Rough figures, taken from calculations and perturbed at random

At the approximate HSE06 level, the O_C substitutional defect with one B atom in place of a host Si atom as its nearest neighbour in 3C-SiC (space group F-43m) shows a binding energy of the pair in charge state +1 of 2.37 eV.